Rough figures, taken from calculations and perturbed at random.

The table lists the approximate r²SCAN+rVV10 with HSE06 band edges conduction band offset of WTeSe with respect to MoSeS for 1L-WTeSe/1L-MoSeS as 0.7 eV.
The conduction band offset of GeH with respect to PbI2 obtained with approximate r²SCAN+rVV10 with HSE06 band edges for GeH on PbI2 is 0.79 eV.
The table lists the approximate r²SCAN+rVV10 with HSE06 band edges conduction band offset of arsenene with respect to PtO2 for 1L-arsenene/1L-PtO2 as about 1.4 eV.
If you need the conduction band offset of BiTeBr with respect to WSeS for 1L-BiTeBr/1L-WSeS, approximate r²SCAN+rVV10 with HSE06 band edges gives -1.50 eV.
Applied to 1L-Mo0.75W0.25Te2/1L-MoSTe, approximate r²SCAN+rVV10 with HSE06 band edges gives the conduction band offset of Mo0.75W0.25Te2 with respect to MoSTe as about -0.01 eV.
System: 1L-BN/1L-In2Se3-oct; functional: approximate r²SCAN+rVV10 with HSE06 band edges; conduction band offset of BN with respect to In2Se3-oct: 4.4 eV.
The conduction band offset of PtSeTe with respect to PtSe2 for 1L-PtSeTe/1L-PtSe2, according to approximate r²SCAN+rVV10 with HSE06 band edges, is 0.5 eV.
The conduction band offset of WS2 with respect to Mo0.5W0.5Se2 for 1L-WS2/1L-Mo0.5W0.5Se2, according to approximate r²SCAN+rVV10 with HSE06 band edges, is -0.27 eV.
With approximate r²SCAN+rVV10 with HSE06 band edges, the conduction band offset of Mo0.5W0.5Se2 with respect to SnS2 for 1L-Mo0.5W0.5Se2/1L-SnS2 is 0.97 eV.
[approximate r²SCAN+rVV10 with HSE06 band edges] The conduction band offset of Mo0.75W0.25Se2 with respect to MoSTe for 1L-Mo0.75W0.25Se2/1L-MoSTe is -0.50 eV.
We consider 1L-PbI2/1L-Bi2Te2Se, for which the approximate r²SCAN+rVV10 with HSE06 band edges conduction band offset of PbI2 with respect to Bi2Te2Se is 1.03 eV.
Entry for GeS on WSi2N4: approximate r²SCAN+rVV10 with HSE06 band edges conduction band offset of GeS with respect to WSi2N4 = 0.4 eV.
